Properties predicted by machine learning for known or invented materials.

Compound & Space group & Method & Single-crystal elastic constant C66 [GPa] \\
\hline
AgPSO$_6$ & No. 14 & ML-DFT (r2SCAN) & 15 \\
Cr4Co3CuAs2Pt8 & P4mm & ML-DFT (r2SCAN) & 64 \\